Rough figures, taken from calculations and perturbed at random.

Density functional theory with approximate HSE06 puts the segregation energy (from the interior of Si0.75Ge0.25) for sulfur occupying germanium or silicon sites at the interface of silicon grown on (001)-oriented Si0.75Ge0.25 (1.66×10¹⁴ per cm²) (remark: the alloy is an ordered stand-in) at about -0.1 eV.
The approximate HSE06 with spin–orbit coupling data give the segregation energy from the bulk for the In impurity occupying Si site 5 in layer 1 of an amorphous Ti0.50Si0.50 contact to Si (3 Ti and 2 Si neighbors, wide sample 4) as -2.67 eV.
Entry for the Ge/Si(001) heterostructure with an interfacial Ge or Si atom replaced by B (1.69×10¹⁴ per cm²): approximate r2SCAN segregation energy (from the interior of Si) = about -0.40 eV.
If approximate HSE06 is used for B on the C site adjacent to O on the C site in 4H-silicon carbide, the resulting binding energy (positive if they attract) (between neutral defects) is about 2.62 eV.
Next is Si on Al's site next to a vacancy of As in zinc-blende AlAs (F-43m) (remark: Si_Al–v_As can rearrange into a lower defect), where approximate HSE06 puts the binding energy (positive if they attract) (between neutral defects) at about 0.9 eV.
For the In0.5Al0.5As/In0.5Ga0.5As(001) heterojunction, approximate r2SCAN gives the valence band offset (In0.5Al0.5As less In0.5Ga0.5As) as -0.19 eV.
The approximate r²SCAN+rVV10 with HSE06 band edges number for the conduction offset (film less substrate) of Fm-3m Cs2ZrCl6(111) on R-3m RbPrSe2(0001) (remark: 4f levels left out) is about -1.12 eV.
In approximate r²SCAN+rVV10 with HSE06 band edges, the conduction offset (film less substrate) associated with zircon-type NbBO4(100) grown on rock-salt KH(110) is about -1.23 eV.
The short answer is that the approximate r²SCAN+rVV10 with HSE06 band edges valence offset (film less substrate) for tetragonal PrOBr(001) grown on orthorhombic BaSiO3(001) (remark: 4f levels left out) is -1.09 eV.
Method: approximate r2SCAN; property: lowest energy found relative to the nearest pair (charge +2, 4.64 Å apart); structure: F on the O site adjacent to F on the O site in bixbyite indium oxide (Ia-3, no. 206); value: 0.0 eV.
For the free energy of segregation to grain boundaries of Cu alloyed with Sr (T = 700 K), approximate r2SCAN yields about -2.00 eV.
At the approximate dielectric-dependent hybrid with spin–orbit coupling level, the hole barrier from the first layer into the second for the β-In0.5Al1.5O3–β-Ga2O3 heterointerface grown on β-Ga2O3(−201) (remark: this method failed a lab check: barrier for holes) is -0.03 eV.
Checked the approximate r2SCAN top of the highest hop in which the guest moves for vacancy-mediated Ti diffusion on the Ta sublattice in rock salt tantalum carbide (Fm-3m, no. 225) (remark: The lowest form has the vacancy as far from the guest as the definition allows, so they may repel, and be kept together only by the definition) and got about 4.51 eV.
Within approximate r2SCAN, the transition level above valence band (-1/-2) for Si on the Hf site adjacent to the O vacancy in ferroelectric orthorhombic hafnium oxide comes to 4.5 eV.
With exchange and correlation described by approximate r²SCAN+rVV10, the unrelaxed work of separation for monolayer ZrSe2 on Al(100) is 0.38 J/m².
